However they are worded, all statements below give machine-learned estimates of the named method's results, not calculations or measurements. Some random noise has been added.

[ML-estimated DFT-HSE06] The trap binding energy (last interstitial only, all species neutral, positive if trapped) for a complex of one vacancy and four As on adjoining lattice sites in diamond-cubic germanium (Fd3̄m) after capturing the titanium interstitial is about 2.0 eV.
Note on Cl on Si's site next to Nb on Si's site in diamond cubic Si (Fd-3m): binding energy of the complex for neutral defects (energy released on pairing) with ML-estimated DFT-HSE06 is about 2.2 eV.
The table lists the ML-estimated DFT-HSE06 interstitial detachment energy (cost of moving the added interstitial far from the cluster, all species neutral) for a vacancy with four Te on neighbouring lattice sites in diamond cubic Si (Fd-3m) with the Al_i defect attached as about -0.3 eV.
For the binding energy E_b (energy released on pairing) for neutral defects for a H–Cd defect pair (H_Si–Cd_Ge) in zincblende Si0.5Ge0.5 (F-43m, an ordered alloy), the ML-estimated DFT-HSE06 value is about 1.7 eV.
When a vacancy with three As and one Ga on neighbouring lattice sites in Ge is treated with ML-estimated DFT-HSE06, the total binding energy (neutral cluster relative to all its separate neutral parts, positive if bound) is 5.1 eV.
Density functional theory with ML-estimated DFT-HSE06 puts the binding energy E$_{b}$ (neutral defects, positive = bound) for a pair made of an interstitial vanadium atom and Zr on a lattice site in Ge (germanium) at 1.5 eV.
The ML-estimated DFT-HSE06 value of the capture energy (drop in energy on adding one neutral interstitial to the neutral cluster) for the dopant-decorated vacancy Al4V in diamond cubic Si after capturing one tantalum atom in an interstitial position is 2.05 eV.
ML-estimated DFT-HSE06 predicts the incremental interstitial binding energy for a monovacancy with four B substituted in its first shell in diamond-cubic Ge after capturing a single chromium interstitial (remark: all defects neutral) to be about 3.7 eV.
The ML-estimated DFT-HSE06 number for the complex binding energy for neutral pair from neutral constituents (positive = bound) of the Pt-Mo pair (PtGe–MoGe) in diamond-cubic germanium is 0.6 eV.
ML-estimated DFT-HSE06 predicts the association energy (neutral pair from neutral constituents, energy cost of separating the pair) for a defect pair of substitutional Pd on the Ge site and vanadium at an interstitial site in zinc-blende Si0.5Ge0.5 (alloy with ordered site occupancy) to be about 1.9 eV.
The value we adopt for the ML-estimated DFT-HSE06 incremental interstitial binding energy of the complex formed when an interstitial chromium atom joins a vacancy decorated with three N on adjacent substitutional sites in Ge (remark: all defects neutral) is 3.11 eV.
Here the pairing energy (energy released on pairing) for neutral pair from neutral constituents for the Hfᵢ–Li_Si pair in zinc-blende SiGe (chemically ordered alloy) is given by ML-estimated DFT-HSE06 as 2.61 eV.
The binding energy (positive means attraction) for neutral defects obtained with ML-estimated DFT-HSE06 for an interstitial niobium atom adjacent to an interstitial molybdenum atom in Ge is about 1.8 eV.
Going by ML-estimated DFT-HSE06, the E_bind for neutral defects (energy cost of separating the pair) for a carbon–zirconium defect pair (C_{i}–Zr_{Si}) in silicon-I should be 2.1 eV.
Entry for the complex formed by a vanadium dopant on a germanium site and interstitial copper in zinc blende SiGe (alloy with ordered site occupancy): ML-estimated DFT-HSE06 binding energy (positive if they attract) (between neutral defects) = 2.0 eV.
For reference, the ML-estimated DFT-HSE06 E_b (isolated defects minus complex) for neutral pair from neutral constituents for the Sc_Si–Mn_i center in Si is 1.9 eV.
